formula  space group  case  method  remark  result
ZrSi2(010) (Cmcm) on a BiTaO4(010) (Pnna) substrate  -  -  ML-r²SCAN+rVV10  this method failed a lab check  work of separation (WoS) 1.7 J m-2
monoclinic Sc2GaO4  #7  interstitial Ga  ML-HSE06  further charges may be stable  donor level (+/0) above Ev 2.7 eV
tetragonal Ba3SrHf4O12  #107  Ba diffusion via vacancies, ion charge: 2, path: the easiest  ML-r²SCAN on a learned potential's paths  -  E_mig 4.1 eV
ZnV2O6  Pbcn  Zn vacancy, in the growth that favours it most  ML-r²SCAN with HSE06 band edges  further charges may be stable  defect formation energy at mid-gap 2.2 eV